crystal & theory & interface energy [J/m²] \\
\hline
TiB2 on 6H-SiC(0001) & ML-r2SCAN meta-GGA & 1.50 \\
Mg3La on Ge(111) & ML-r2SCAN meta-GGA & -0.80 \\
TiSe/Si(110) metal-semiconductor junction & ML-r2SCAN meta-GGA & 1.15 \\
V2Ga5 on ZnSe(110) & ML-r2SCAN meta-GGA & 1.12 \\